Estimated by a model fitted to DFT

Q: What does surrogate HSE06 hybrid DFT give for a defect pair of O at the N position and Al at the B position in hexagonal boron nitride?
A: The complex binding energy ($\mathrm{Al_{B}}^{-}$ + $\mathrm{O_{N}}^{0}$ -> ($\mathrm{Al_{B}}$–$\mathrm{O_{N}}$)$^{-}$, > 0 is attractive) is 3.68 eV.

Q: What does ML-estimated r2SCAN meta-GGA give for interstitial Si ($\mathrm{Si_{i}}$) diffusion in bixbyite indium oxide (charge state +2)?
A: The migration barrier is 1.65 eV.

Q: What does estimated HSE06 hybrid DFT give for C on Mg's site next to interstitial Li in MgO (Fm-3m)?
A: The complex binding energy (neutral pair from neutral constituents, > 0 is attractive) is 2.49 eV.

Task: estimate the ML-predicted HSE06 hybrid DFT result for O-vacancy-assisted migration of O-site S in rhombohedral lithium tantalate (charge state 0).
Answer: migration barrier 3.5 eV

Q: What does ML-predicted HSE06 hybrid DFT give for a defect pair of substitutional In and substitutional Al in germanium-I (remark: shallow levels aren't counted)?
A: The (-/0) charge transition level above the VBM is 0.15 eV.

Q: What does estimated HSE06 hybrid DFT give for interstitial Ge ($\mathrm{Ge_{i}}$) diffusion in β-gallium oxide (charge state 0)?
A: The migration barrier is 0.52 eV.

Task: estimate the surrogate HSE06 hybrid DFT result for a defect pair of Cd at the Be position and As at the Be position in wurtzite beryllium oxide.
Answer: complex binding energy ($\mathrm{As_{Be}}^{3-}$ + $\mathrm{Cd_{Be}}^{2-}$ -> ($\mathrm{As_{Be}}$–$\mathrm{Cd_{Be}}$)$^{5-}$, > 0 is attractive) -0.7 eV

Task: estimate the estimated HSE06 hybrid DFT result for a defect pair of N at the O position and Be at the Zn position in wurtzite zinc oxide (P6$_3$mc).
Answer: complex binding energy (neutral pair from neutral constituents, > 0 is attractive) 0.22 eV

Task: estimate the ML-predicted HSE06 hybrid DFT result for a defect pair of Cu at an interstitial site and Ga at the O position in α-quartz silica (P3$_2$21) (remark: shallow levels aren't counted).
Answer: (4+/5+) charge transition level above the VBM 0.38 eV

Q: What does ML-predicted HSE06 hybrid DFT give for a defect pair of Nb at the Ga position and Ba at the Ga position in alpha-gallium nitride (remark: shallow levels aren't counted)?
A: The (-/0) charge transition level above the VBM is 3.18 eV.

Task: estimate the ML-HSE06 hybrid DFT result for interstitial N ($\mathrm{N_{i}}$) diffusion in zinc-blende cadmium telluride (charge state -1).
Answer: migration barrier 1.05 eV

Q: What does ML-predicted r2SCAN meta-GGA give for interstitial vanadium diffusion in α-quartz germanium dioxide (charge state +3)?
A: The migration barrier is 0.9 eV.

Task: estimate the ML-HSE06 hybrid DFT result for a defect pair of interstitial O and Sc at the Zr position in monoclinic zirconia (P2$_1$/c).
Answer: complex binding energy ($\mathrm{Sc_{Zr}}^{-}$ + $\mathrm{O_{i}}^{0}$ -> ($\mathrm{Sc_{Zr}}$–$\mathrm{O_{i}}$)$^{-}$, > 0 is attractive) 0.18 eV

Q: What does ML-estimated r2SCAN meta-GGA give for N-vacancy-assisted migration of N-site Cl in WC-type tantalum nitride?
A: The migration barrier is 4.55 eV.

Q: What does ML-predicted HSE06 hybrid DFT give for a defect pair of W at the Hf position and C at the O position in monoclinic hafnium oxide (P2$_1$/c) (remark: shallow levels aren't counted)?
A: The (2-/-) charge transition level above the VBM is 4.77 eV.

Q: What does ML-HSE06 hybrid DFT give for a defect pair of interstitial Zn and Te at the O position in IGZO (P2/m) (compositionally ordered alloy) (remark: shallow levels aren't counted)?
A: The (2+/4+) charge transition level above the VBM is 0.49 eV.